Estimated by a model fitted to DFT

Crystal	Space group	System	Theory	Remark	(-2/-3) thermodynamic transition level below the conduction band edge [eV]
4H-SiC	P63mc	Ag on C's site next to C on Si's site	ML-predicted HSE	shallow levels aren't counted	0.18